Calculated results with some random noise added

## MgO [Fm-3m], B on Mg's site next to a vacancy of O
approximate HSE results
remark: B_Mg–v_O can rearrange into a lower defect
charge-state transition level (3+/2+) referenced to the VBM: 2.65 eV

## HfZrO4 [Pc], Ta on Hf's site next to a vacancy of O, an ordered alloy
approximate HSE results
charge-state transition level (3+/1+) referenced to the VBM: 3.4 eV